formula & symmetry & case & theory & remark & result \\
\hline
film of cubic InSb(100) on cubic PbSe(100) & - & - & ML-r2SCAN+rVV10 & this method failed a lab check & work of separation per unit area 0.53 J/m2 \\
K$_2$AlF$_5$·H$_2$O & Cmcm & - & ML-r2SCAN & without LO-TO splitting & ω$_{max}$(Γ) 3643 cm-1 \\
Hf$_{0.67}$Pb$_{0.33}$O$_{1.67}$ glass & - & - & ML-r2SCAN+rVV10 & a learned potential made the glass & Young's modulus 83 GPa \\
NaTiF$_6$ & Cmcm & at a temperature of 300 K & ML-r2SCAN & - & κ$_L$ (isotopically pure) 1.17 W/(m·K) \\
Ge$_{0.43}$Te$_{0.21}$S$_{0.36}$ glass & - & - & ML-r2SCAN with HSE06's shift & a learned potential made the glass; this method failed a lab check & estimated optical band gap (Tauc) 0.78 eV \\
calcium metaborate & P6$_3$ & at a temperature of 300 K & ML-r2SCAN & - & κ$_L$ (isotopically pure) 6.0 W/(m·K) \\
Zr$_9$Zn$_3$Mo$_2$N$_{18}$ & R3m & - & ML-HSE06 & - & optical dielectric constant 8.2 \\
VNi$_{12}$Ge$_3$ & P4/mmm & - & ML-r2SCAN & - & estimated bandgap energy 0.00 eV \\
TaCo$_4$Ru$_3$ & P321 & (10$\bar{1}$0) slab & ML-BEEF-vdW, on RPBE's structures & - & ΔE$_{ads}$ of H* (DFT, BEEF-vdW) -0.57 eV \\
Li$_7$CoN$_4$ & P4$_2$/nmc & - & ML-HSE06 & - & optical dielectric constant 5.91 \\
rocksaline MgWN$_2$ & - & - & ML-r2SCAN & - & estimated bandgap energy 1.08 eV \\
amorphous SiO2/HfO2 with an oxide layer of 75% V and 25% Ti & - & - & ML-r2SCAN & a learned potential made the glass; this method failed a lab check; the HfO2 is largely crystalline & V$_{th}$ shift -0.220 V \\
F-43m InP(110) on P2/c ScTaO4(010) & - & - & ML-r2SCAN+rVV10 & this method failed a lab check & work of separation per unit area 0.49 J/m2 \\
V3Pt on CdTe(001) & - & - & ML-r2SCAN with HSE06 band edges & this method failed a lab check & n-SBH 0.55 eV \\
La$_2$Te$_2$S & P$\bar{3}$m1 & - & ML-r2SCAN & - & static dielectric constant κ 17.0 \\
MgScO3 & P-1 & - & ML-r2SCAN+U & - & compression modulus 150 GPa \\